Surrogate-model predictions

polar orthorhombic HfO2, Te occupying one O site next to the N_O substitutional defect / ML-HSE06 (remark: shallow levels aren't counted) / (-1/-3) level measured from the valence band maximum: 5.78 eV